Estimates from a network trained on simulations for possibly hypothetical materials (not simulated directly)

ScMnSi (space group Pnma), (110) surface | ML-DFT (r2SCAN) | surface energy: 1.78 J/m²
Nb2RuB2 (space group P4/mbm), (211) surface | ML-DFT (r2SCAN) | r2SCAN-calculated fluorine adsorption energy ΔE_F: -2.02 eV
Pm3̄m PrB₆(111) on top of R3̄c Al₂O₃(011̄2) | ML-r2SCAN+rVV10 (remark: this method failed a lab check) | separation work: 1.11 J/m²
amorphous W88Ta12 oxide | ML-r2SCAN+rVV10 (remark: a learned potential made the glass) | tensile modulus: 42.1 GPa
Rb2Ag14Pb3O14 (space group Immm), Ag vacancy | ML-hybrid DFT (HSE06) (remark: further charges may be stable) | E(1+/0) - E_VBM: 0.35 eV
ZnTe₀.₆₂₅S₀.₃₇₅/Ga₀.₀₆₂₅Al₀.₉₃₇₅P (substrate: Al₀.₆₈₇₅Ga₀.₃₁₂₅As(001)) | ML-HSE06+SOC (remark: this method failed a lab check) | CBO (Al₀.₉₃₇₅Ga₀.₀₆₂₅P relative to ZnS₀.₃₇₅Te₀.₆₂₅): -0.58 eV
film of CaAu₅ on ZnTe(110) | ML-DFT (r2SCAN) | γ_int: 0.00 J/m²
Nd₆Te₃As₂O₃ (space group #161) | ML-r2SCAN+rVV10, quasi-harmonic to first order | mean linear thermal expansion coefficient at 300 K from r2SCAN: 10.8 10⁻⁶/K
zinc tantalum oxide Zn₄Ta₂O₉ (space group #165) | ML-r2SCAN, quasi-harmonic to first order | mean linear thermal expansion coefficient at 300 K from r2SCAN: 9.4 10⁻⁶/K
lanthanum scandium aluminum nitride La₃Sc₃Al₂N₈ (space group #9) | ML-DFT (r2SCAN) | static dielectric constant ε0: 26.8
P63/mmc Ti2AlC(0001) on Pnnm FeSe2(010) | ML-r2SCAN+rVV10 with HSE06 band edges (remark: this method failed a lab check) | ΦBn: 1.22 eV
PtV electrode on amorphous HfO₂ | ML-DFT (r2SCAN) (remark: a learned potential made the glass) | work of separation with slabs frozen at the interface geometry: 2.92 J/m²
Pt3Sn(111) on MgF2(100) (rutile structure) | ML-r2SCAN+rVV10 (remark: this method failed a lab check) | ideal work of separation (W_sep): 0.31 J/m²
Sc6GeS3 (space group P21/m) | ML-r2SCAN+D4 | bulk modulus: 86 GPa
Pr2Rh12Si7 (space group P-6), (10-10) surface | ML-RPBE | Ead of H using RPBE: -0.64 eV
barium bismuth indium sulfide Ba₂BiInS₅ (space group #36), Sn_In, in the growth environment that most promotes this defect | ML-r2SCAN+rVV10 with HSE06 band edges (remark: further charges may be stable) | formation energy with the Fermi level at midgap: 0.05 eV